This document contains no calculations or measurements, only machine-learned estimates of what each named method would give. Some random noise has been added.

Note that the ML-r2SCAN segregation energy per dopant atom for substitutional Sn at an interface site in the Pt3Ga/Si(001) stack (remark: an idealized interface) is -0.31 eV.
With exchange and correlation described by ML-r2SCAN, the interfacial dopant segregation energy for the ZrPt3/Ge(110) interface with an interstitial Nb atom (remark: an idealized interface) is -2.85 eV.
The short answer is that the ML-r2SCAN best-site segregation energy (interface minus semiconductor interior) for an interface between Ti2Pd (relaxed from COD 1522585) and Si(110) containing substitutional Bi (remark: an idealized interface) is about -1.5 eV.
The value we adopt for the ML-r2SCAN bulk-to-interface transfer energy (dopant energy at the best interface site minus that in the semiconductor) of N at a site normally held by Si at the buried interface of Mo3Si-covered Si(111) (remark: an idealized interface) is -2.16 eV.
Question: For a single N interstitial at the interface of SiGe(110) with an overlayer of TiSi2 (remark: an idealized interface), what is the interface segregation energy (referenced to the dopant inside the semiconductor, negative if the best interface site attracts it) in ML-r2SCAN? Answer: -1.98 eV.
